Machine-learning estimates for known or invented materials (not calculations).

ZrC₂ (space group Fm3̄m, #225) by ML-r2SCAN → volume 11.3 Å^3/atom